Estimates, from a fitted model

# ML-estimated thermal conductivity k [W/mK]; ML-estimated bulk modulus K [GPa]; ML-estimated average atomic volume [Å³/atom]; ML-estimated modulus of elasticity [GPa]
Mg<sub>2</sub>Zr<sub>3</sub>P = 12.7, 95, 20, 139
Ba3ZrPb2O9 = 3.13, 134, 15.3, 180
CsLiO = 1.39, 25.6, 20, 30.8
NiSn<sub>2</sub>O<sub>5</sub> = 11.3, 185, 11.4, 222
PAgOS = 0.76, 28.2, 17.9, 34.1
Rb<sub>3</sub>Bi<sub>2</sub>I<sub>6</sub>Cl<sub>3</sub> = 0.236, 13.6, 41, 17.5
HfBeN2 = 13.9, 213, 10.0, 324
Li2GeSe3 [Imm2] = 2.21, 31.9, 23, 32.2
NaH<sub>3</sub>Co<sub>2</sub>O<sub>8</sub>I<sub>2</sub> = 1.28, 44.2, 12.2, 59
Zn<sub>0.97</sub>Be<sub>0.03</sub>Se = 8.7, 66, 22, 77
Cd<sub>0.98</sub>Be<sub>0.02</sub>Te [F-43m, #216] = 3.30, 42.2, 33, 38.2
Sr<sub>0.2</sub>Ca<sub>0.8</sub>CO<sub>3</sub> = 1.59, 72, 12.1, 80
Zr<sub>4</sub>MnAs<sub>2</sub> = 4.64, 126, 18.8, 175
La<sub>4</sub>Au<sub>2</sub>S<sub>9</sub> [Pbcn, #60] = 1.25, 66, 23, 75
AuBrO = 2.37, 38.5, 21, 37.9
Ca<sub>3</sub>Mn<sub>6</sub>Cd<sub>6</sub>N<sub>10</sub> = 5.0, 105, 13.6, 150
Zr<sub>0.74</sub>Ti<sub>0.26</sub>RhSb = 7.5, 134, 19.9, 168
FeGe<sub>2</sub>HO<sub>6</sub> = 5.4, 94, 11.0, 121
Ba<sub>0.999</sub>Ce<sub>0.001</sub>F<sub>2.001</sub> [Fm-3m, #225] = 6.6, 57, 20, 65
BaFe<sub>4</sub>P<sub>12</sub> = 9.3, 142, 14.5, 270
ordered Mg<sub>0.5</sub>Cd<sub>0.5</sub>O = 7.9, 147, 11.2, 189
SrCa<sub>2</sub>TeO<sub>6</sub> = 2.54, 121, 13.6, 156
KSrSb = 1.45, 25.3, 38, 36.6
CsSn0.12Ge0.88Br3 [R3m] = 0.399, 14.2, 36, 19.2